Machine-learning estimates for possibly hypothetical materials (not simulated directly).

We ran ML-BEEF-vdW, on RPBE's structures on a (201)-oriented Zr$_3$Co$_2$Ge$_3$ surface (Pnma) and found that its adsorption energy ΔE_H calculated with the BEEF-vdW functional is -0.97 eV.

We ran ML-RPBE on a (100)-oriented Sc$_6$Ni$_2$Pb surface (Immm) and found that its RPBE-calculated nitrogen adsorption energy ΔE_N* is -2.57 eV.